Surrogate-model predictions for known or invented materials (not first-principles results).

compound  space group  case  method  result
MgO4Se  Cmcm, #63  -  ML-HSE06  estimated Eg 5.34 eV
Sr5GeP2  P212121  (101) surface  an ML model of the study of adsorption in HSE06 (starting from r2SCAN+rVV10's structures)  HSE06 adsorption energy of O -1.72 eV